Estimates, from a fitted model

Columns: ML-estimated band gap [eV]; ML-estimated shear modulus [GPa]
Mn1 Mo2 O6 1.66, 43.0
Ti3As2O9 2.64, 43.2
HoFe0.4Cr0.6O3 1.98, 90
Ga1 H1 O6 Se1 Tc1 2.95, 18.9
La1 O3 P1 5.44, 44.1
Cd0.87Mn0.13S 2.56, 17.9
orthorhombic Cd1 Cu2 O3 (Pmmn, #59) 1.19, 34.7
Si0.8C0.2B3 2.06, 143
Ba1 Cl1 O2 Tb1 5.15, 38.8
Cd2 In3 Li3 Te8 1.73, 11.8
YH11Br2O6 5.53, 11.4
Cu2 O4 Pd1 1.02, 41.5
Ag6 F3 H4 N1 2.33, 12.8
Na1.5Cu3.5Co2S5 1.02, 22.4
Sr2Cu0.5Zn0.5TeO6 3.02, 48.6
F6 Gd1 La1 8.46, 39.1